Q: What does ML-r²SCAN+rVV10 shifted to the HSE06 gap give for NaPrSe2 (R-3m, no. 166)?
A: The birefringence in the long-wavelength limit is 0.131.

Q: What does ML-r²SCAN+U shifted to the HSE06 gap give for AgMgFeF6 (P42nm, no. 102)?
A: The birefringence in the long-wavelength limit is 0.0240.